Mn-Cu compound MnCu (space group Pm-3m, No. 221), (2 1 0) facet by ML-DFT (r2SCAN) -> E_surf 1.80 J/m^2